BaCoV2O8 [P21/m]; ML-r²SCAN+U shifted to the HSE06 gap; E_onset (direct absorption, α = 10/μm) 3.1 eV
K2Sn2S3 [C2/c]; ML-r²SCAN+rVV10 shifted to the HSE06 gap; E_onset (direct absorption, α = 10/μm) 2.6 eV
Br₉Cs₃Ge₂ [Cmc2₁, #36]; ML-r²SCAN+U+rVV10 shifted to the HSE06 gap; E_onset (direct absorption, α = 10/μm) 2.1 eV
H₄₆S₂₆Si₂ [P1̄, #2]; ML-r²SCAN+rVV10 shifted to the HSE06 gap; E_onset (direct absorption, α = 10/μm) 5.3 eV